Estimated by a model fitted to DFT

Crystal  Functional  Remark  Work of interfacial separation [J/m^2]
SrZn2As2(0001) covered by rhombohedral Al2O3(0001)  ML-predicted r²SCAN+rVV10  -  0.97
monoclinic Ga2O3(100) covered by Al(110)  ML-predicted r²SCAN+rVV10  this method failed a lab check: work of separation  1
YGe3(001) covered by fcc Co(111)  ML-predicted r²SCAN+rVV10  -  2.91
MgNb2O6(010) covered by PdGa(110)  ML-predicted r²SCAN+rVV10  this method failed a lab check: work of separation  1